# Learned estimates of DFT results for real and hypothetical materials (not simulated directly)

## RhGa on Ga₂AsP(110)
ML-r2SCAN with HSE06 band edges results
remark: this method failed a lab check
φBn: 1.10 eV

## CuTe on c-BN(001)
ML-r2SCAN with HSE06 band edges results
remark: this method failed a lab check
φBn: 3.40 eV

## TaPd₃ on ZnSe(001)
ML-r2SCAN with HSE06 band edges results
remark: this method failed a lab check
φBn: 1.22 eV

## TaB on Ge(111)
ML-r2SCAN with HSE06 band edges results
remark: this method failed a lab check
φBn: 0.64 eV

## Ni₃Al on GaN(0001)
ML-r2SCAN with HSE06 band edges results
remark: this method failed a lab check
φBn: 1.47 eV

## Pt3Si on β-Ga2O3(-201)
ML-r2SCAN with HSE06 band edges results
remark: this method failed a lab check
φBn: 0.47 eV

## NiGa on ZnO(101̄0)
ML-r2SCAN with HSE06 band edges results
remark: this method failed a lab check
φBn: 0.03 eV

## TiRe on InAs(110)
ML-r2SCAN with HSE06 band edges results
remark: this method failed a lab check
φBn: -0.53 eV

## YGa6 on InAlP2(001)
ML-r2SCAN with HSE06 band edges results
remark: this method failed a lab check
φBn: 0.86 eV

## VP on H-terminated diamond(001)
ML-r2SCAN with HSE06 band edges results
remark: this method failed a lab check
φBn: 4.91 eV

## ScRh₃ on AlN(101̄0)
ML-r2SCAN with HSE06 band edges results
remark: this method failed a lab check
φBn: 2.80 eV

## NbPd₃ on Si(111)
ML-r2SCAN with HSE06 band edges results
remark: this method failed a lab check
φBn: 0.60 eV